Machine-learning estimates, not calculations

Formula  System  Method  Result
zinc-blende GaP  Sn substituting for Ga and Sn on the Ga sublattice on neighbouring sites  estimated HSE06  binding energy (positive if they attract) (Fermi level at mid-gap) -0.34 eV
α-Al2O3  Fe_Al substitution next to a Zr_Al substitution  ML-estimated HSE06  binding energy (positive if they attract) (between neutral defects) 2.9 eV
wurtzite BeO  Sc_Be-Si_O pair  surrogate HSE06  binding energy for E_F pinned at mid-gap 2.29 eV
ceria (CeO2)  Be on Ce's site next to Nb on Ce's site  surrogate HSE06  charge-neutral pair binding energy 2.43 eV